Predictions of a model fitted to DFT for materials that may not exist (not first-principles results)

At the ML-r²SCAN+rVV10 level, Sc₄GeSe₄ (Pa3̄, no. 205) shows a static dielectric constant ε0 of 21.0.

At the ML-HSE06 level, SrZrWO₆ (P312, no. 149) shows a static dielectric constant ε0 of 19.9.